Crystal	Symmetry	Case	Method	Remark	Result
YIn3 on O-terminated diamond(110)	-	-	ML-DFT-r2SCAN	-	interfacial energy -1.8 J/m2
Rb3(FN2)(N3)	R3, No. 146	-	ML-DFT-r2SCAN	without LO-TO splitting	highest Γ-point phonon frequency 1785 cm⁻¹
Au2PdSb	R3m, No. 160	pair of Sb_Pd and Pd_Sb antisite defects, charge: 0	ML-r2SCAN+rVV10	-	close anti-site pair energy 1.3 eV
Ni3CrSe2S2	Cmm2, No. 35	-	ML-DFT-r2SCAN	-	intraband plasma frequency 1.8 eV
Ti2AgC	Imm2, No. 44	-	ML-DFT-r2SCAN	-	formation energy -0.5 eV/atom
Na2MgB4N4H20	I41/a	-	ML-DFT-r2SCAN	-	effective mass of a hole (m*_h) 10 m_e
Ti3Sn	Pm-3n, No. 223	-	ML-DFT-r2SCAN	without LO-TO splitting	highest Γ-point phonon frequency 264 cm⁻¹
NbZrN	P4/nmm	(001) surface	ML-RPBE	-	energy of hydrogen adsorption with the revised Perdew–Burke–Ernzerhof (RPBE) functional 0.4 eV
HfPd3 contact to Si(110)	-	-	ML-r2SCAN with HSE06 band edges	this method failed a lab check	n-type SBH 0.6 eV
88SiO2-7GeO2-5SrO glass (mol%)	-	-	ML-r2SCAN+rVV10	a learned potential made the glass	ΔE_form -2.9 eV/atom
AlAu on amorphous Al2O3 with 7 O/nm² between them	-	-	ML-DFT-r2SCAN	a learned potential made the glass; this method failed a lab check	effective work function of the metal on the dielectric 4.5 eV
amorphous As44Ge29Te27	-	-	ML-r2SCAN with HSE06's shift	a learned potential made the glass; this method failed a lab check	predicted optical band gap E_g from the Tauc plot 0.5 eV
MgZnS2	I-42d, No. 122	temperature: 300	ML-r2SCAN+rVV10	-	mean κ_lat at 300 K with no phonon–isotope scattering (r2SCAN phonon BTE) 16 W m-1 K-1
MgZn2SnP2Te2	P-4m2, No. 115	-	ML-r2SCAN+rVV10	-	formation energy -0.5 eV/atom
strontium metaniobate	R3m, No. 160	-	ML-DFT-r2SCAN	-	clamped-ion dielectric permittivity ε(∞) 5.0
Sr0.49Si0.48Ti0.03O0.971N0.359 glass	-	-	an ML model of a learned potential	-	dens. 3.7 g/cm³
Ru(10-11)–1L GaTe interface	-	-	ML-r2SCAN+rVV10	-	unrelaxed W_sep 1.5 J/m2
amorphous O49Te45P6 oxide	-	-	ML-r2SCAN with HSE06's shift	a learned potential made the glass; this method failed a lab check	predicted optical band gap E_g from the Tauc plot 3.7 eV
VS2–1L PdSe2 interface	-	-	ML-r2SCAN+rVV10	-	unrelaxed W_sep 0.3 J/m2
63.9La2O3-27.9MgO-8.2ZrO2 glass (mol%)	-	-	ML-r2SCAN+rVV10	a learned potential made the glass	dens. 5.9 g/cm³
36.6MgO-34.4ZrO2-21.5HfO2-7.5La2O3 glass (mol%)	-	-	ML-r2SCAN+rVV10	a learned potential made the glass	Young's modulus E 125 GPa
Y2TiO5	Pnma	neutral O vacancy, O-rich	ML-DFT-r2SCAN	-	formation energy E_f 6.1 eV
TaPd3 contact to Si(001), with Mg segregated at the interface	-	-	ML-DFT-r2SCAN	-	interfacial energy 0.1 J/m2
TiPd8	I4/mmm	(211) surface	ML-r2SCAN+rVV10	-	vacuum work function 4.7 eV
a-AlGaO3 on top of Si	-	-	ML-r2SCAN with hybrid band edges	a learned potential made the glass; this method failed a lab check	electron injection barrier 0.2 eV
Sc5BSe4	I4/m, No. 87	-	ML-DFT-HSE06	-	predicted bandgap energy 0.0 eV
BaSe2	C2/c	F on Se's site	ML-DFT-HSE06	further charges may be stable	trap level E_t − E_v (1+/0) 0.5 eV
amorphous Sn54Hf20B17Zn9 oxide	-	-	ML-r2SCAN+rVV10	a learned potential made the glass	Young's modulus E 121 GPa
EuAl2Se4	Cccm	-	ML-DFT-r2SCAN	-	m_e* 0.6 m_e
(01-12) Ti3Cu4Al2 surface	P-3m1, No. 164	-	ML-DFT-r2SCAN	-	vacuum work function 4.1 eV
CaGa2Se4	Fddd	Ga on Se's site, in the growth that favours it most	ML-r2SCAN with HSE06 band edges	further charges may be stable	formation energy ΔE_f with the Fermi level at the center of the bandgap 2.7 eV
(001) Rh2CrP surface	I4/mmm, No. 139	-	ML-DFT-r2SCAN	-	γ_surf 1.8 J/m2